Machine-learning estimates, not calculations

* rutile SnO2, In occupying one Sn site directly beside substitutional Si on the Sn site: ML-predicted HSE06 binding energy (positive if they attract) (In_Sn(-1) + Si_Sn(0) → In_Sn–Si_Sn(-1)) 0.2 eV
* zinc-blende ZnSe (space group F-43m), one Ni atom in an interstitial position with substitutional Si on the Se site as its nearest neighbour: ML-estimated HSE06 binding energy (attraction positive) for Si_Se(-2) + Ni_i(0) → Si_Se–Ni_i(-2) 0.55 eV
* monoclinic HfO2 (space group P21/c), lithium interstitial paired with a nitrogen interstitial: estimated HSE06 binding energy (attraction positive) for Li_i(+1) + N_i(-3) → Li_i–N_i(-2) 1.29 eV
* θ-Al2O3, C_O-V_O pair: ML-estimated HSE06 (remark: shallow levels aren't counted) transition level above valence band (+4/+2) 1.26 eV
* CaF2 (space group Fm-3m), Si at a Ca site next to an extra, interstitial Be atom: ML-predicted HSE06 binding energy (positive if they attract) (between neutral defects) 1.99 eV
* monoclinic ZrO2, complex of Mg at a Zr site and Sn on the Zr site: ML-estimated HSE06 association energy for Mg_Zr(-2) + Sn_Zr(-2) → Mg_Zr–Sn_Zr(-4) -0.41 eV
* diamond cubic Si, Si vacancy next to interstitial Fe: surrogate HSE06 (remark: shallow levels aren't counted) energy of the +1/0 transition above the valence band top 0.12 eV
* hexagonal La2O3 (space group P-3m1), nearest-neighbour configuration of Ca substituting for La and the In-on-La substitution: estimated HSE06 binding energy (positive if they attract) (between neutral defects) 0.27 eV
* InGaZnO4 (space group P2/m), La on Ga's site next to Sn on Ga's site, an ordered alloy: ML-predicted HSE06 (remark: shallow levels aren't counted) energy of the +2/+1 transition above the valence band top 0.07 eV
* 4H-SiC, Te occupying one Si site in the first coordination shell of Ga at a site normally held by C: estimated HSE06 defect-pair binding energy for Ga_C(0) + Te_Si(+2) → Ga_C–Te_Si(+2) 0.78 eV
* Si3N4 (space group P63/m), Cr interstitial with charge +3, β-phase: ML-r2SCAN rate-limiting migration barrier 0.61 eV
* InP, mobile interstitial Ge carrying total charge 0, zinc-blende: estimated r2SCAN diffusion barrier 0.8 eV